Estimates from a network trained on simulations for materials that may not exist (not simulated directly)

ML-r2SCAN+rVV10 with HSE06 band edges run on P4/nmm ZrSiSe(001) on R-3c CaCO3(10-14) (remark: this method failed a lab check) finished: n-type Schottky barrier = 4.01 eV
ML-r2SCAN and HSE06 run on CaCuP₂O₇ (P2₁/c) finished: static relative permittivity = 7.5
ML-r2SCAN+rVV10 run on amorphous H-N-Zr (16 at.% N and 13 at.% Zr, balance H, 1.973 g/cm3) (remark: a learned potential made the glass) finished: energy of formation = -0.54 eV/atom
ML-r2SCAN+rVV10 run on Ba2SrAg2S4 (C2/m) finished: incompressibility = 52 GPa
ML-r2SCAN+rVV10 with HSE06 band edges run on Pr₂O₂Se (011̄1) on a Rb₂Te (110) substrate (remark: 4f levels left out) finished: Ev(Pr₂O₂Se) - Ev(Rb₂Te) = -0.22 eV
ML-r²SCAN run on RbPt(SO₄)₂ (P1̄) (remark: without LO-TO splitting) finished: highest optical phonon frequency at Γ = 1269 1/cm
an ML model of a learned potential run on amorphous Si-Y-Ti-O (cation ratio Si:Y:Ti = 76:18:6) finished: volumetric mass density = 2.71 g cm⁻³
ML-HSE run on GaNbO4 (P2/c), interstitial Nb (remark: further charges may be stable) finished: (+/0) level relative to the valence band maximum = 3.84 eV
ML-r2SCAN with HSE06's shift run on amorphous zirconium titanium aluminum hafnium oxide (Zr₀.₃₂Ti₀.₃Al₀.₂₄Hf₀.₁₄O₁.₈₈) (remark: a learned potential made the glass; this method failed a lab check) finished: estimated E_Tauc = 4.36 eV
ML-r2SCAN+rVV10 run on Ag8GeS6 (Pna21), neutral Ag vacancy, Ag-rich finished: ΔEf = 0.66 eV
ML-HSE run on Li₆CaS₄ (P4₂/nmc) finished: estimated energy band gap = 4.27 eV
ML-r²SCAN run on GeTaN3 (Cc) finished: electronic contribution to the dielectric constant = 5.90